Machine-learning estimates, not calculations

We ran estimated r2SCAN+rVV10 on a cubic YB12(111)/3C-Ag(111) stack and found that its work per unit area to separate the interface into two free surfaces is 2.3 J m⁻².
We ran estimated r2SCAN+rVV10 on Pm-3m Cu3Au(111) on P63/mmc Ru(10-11) and found that its work per unit area to separate the interface into two free surfaces is 3.8 J m⁻².
When a face-centered cubic Au(110)/rhombohedral Ni3Se2(01-12) stack is calculated with estimated r2SCAN+rVV10, the work per unit area to separate the interface into two free surfaces is 1.2 J m⁻².
When a monoclinic ZrSe3(001)/tetragonal MgF2(110) stack is calculated with estimated r2SCAN+rVV10, the work per unit area to separate the interface into two free surfaces is 0.2 J m⁻².